Surrogate-model predictions

tetragonal GeO2(100) on a hexagonal SrAgP(10-10) substrate was studied in ML-estimated r2SCAN+rVV10, where its work of separation equals 0.73 J/m².
Within ML-estimated r2SCAN+rVV10, trigonal MgBr2(0001) on a trigonal SrMg2As2(0001) substrate is found to have a work of separation of 0.24 J/m².
cubic FeSi(110) on a cubic SiGe(110) substrate was studied in ML-estimated r2SCAN+rVV10, where its work of separation equals 2.95 J/m².
Within ML-estimated r2SCAN+rVV10, cubic YB12(100) on an orthorhombic Gd3NbO7(010) substrate (remark: this method failed a lab check: work of separation) is found to have a work of separation of 1.4 J/m².